Task: estimate the ML-r2SCAN+rVV10 with HSE06 band edges result for monolayer SnS on a NiTe2 electrode (remark: this method failed a lab check).
Answer: n-type barrier height 1.24 eV

Task: estimate the ML-r2SCAN+rVV10 with HSE06 band edges result for Al-site Mg (Mg_Al) in ordered In0.75Al0.25Sb [I-42m, tetragonal] (remark: further charges may be stable).
Answer: charge-state transition level (0/−) referenced to the VBM 0.02 eV

Q: What does ML-DFT-r2SCAN give for NbGa12Pd7 [R-3]?
A: The Drude plasma energy ħΩ_p is 3.64 eV.

Q: What does ML-r2SCAN+rVV10 with HSE06 band edges give for P-3m1 BaMg2As2(0001) on R3m BaTiO3(11-20)?
A: The VBO (film relative to the substrate) is 3.21 eV.

Q: What does ML-r2SCAN+rVV10 give for monolayer ZrS3 on a TiN (100) electrode?
A: The unrelaxed interfacial cleavage energy is 1.31 J/m2.

Q: What does ML-DFT-r2SCAN give for Mg in the Ta matrix (T = 400 K)?
A: The ΔG_seg at grain boundaries is -0.64 eV.

Task: estimate the ML-DFT-r2SCAN result for a-Hf-Zr-Ti-O (cation ratio Hf:Zr:Ti = 66:23:11) (remark: a learned potential made the glass).
Answer: static dielectric constant 21.1

Q: What does ML-r2SCAN, quasi-harmonic to first order give for Lu2Mg4RuSi4Sr4 [P-31m, trigonal]?
A: The r2SCAN-calculated average linear thermal expansivity at T = 300 K is 13.4 ppm/K.

Q: What does ML-DFT-HSE06 give for GeMoO4 [I41md, tetragonal]?
A: The estimated energy gap is 0.72 eV.

Task: estimate the ML-RPBE result for the (310) surface of Cu3Ir4O12 [Im-3].
Answer: energy of nitrogen adsorption with the revised Perdew–Burke–Ernzerhof (RPBE) functional 0.98 eV

Task: estimate the ML-r2SCAN+rVV10 result for Ga3Ru4Ta(101) surface [I4/mmm, tetragonal].
Answer: vacuum work function 4.69 eV

Task: estimate the ML-DFT-r2SCAN result for an AlSi3 gate electrode on HfO2 (remark: a learned potential made the glass; this method failed a lab check).
Answer: effective work function 3.48 eV

Q: What does ML-DFT-r2SCAN give for Fe-Zr-Ta-Si amorphous alloy (27 at.% Zr, 16 at.% Ta and 12 at.% Si, balance Fe) (remark: a learned potential made the glass)?
A: The gravimetric density is 8.64 g/cm^3.

Q: What does ML-DFT-r2SCAN give for BGeLiS4 [I-4, tetragonal] (remark: without LO-TO splitting)?
A: The highest optical phonon frequency at Γ is 612 cm^-1.

Task: estimate the ML-r2SCAN+rVV10 result for the (102) surface of Al12Ga4CuPd4Au3 [I4/mmm].
Answer: vacuum work function 4.51 eV

Task: estimate the ML model of the study of adsorption in HSE06 (starting from r2SCAN's structures) result for Pt11Ti5(118) surface [I-4m2, tetragonal].
Answer: adsorption energy E_ads of COOH calculated with the HSE06 hybrid functional -1.70 eV